These calculated values have been blurred a little, so none is exact

bixbyite Sc2O3, diffusion of Sc-site Ca via Sc vacancies, net charge -4; approximate HSE06 hybrid DFT (remark: The guest and the vacancy have formal charges of one sign, so they may repel, and be kept together only by the definition); 3D migration barrier: 2.68 eV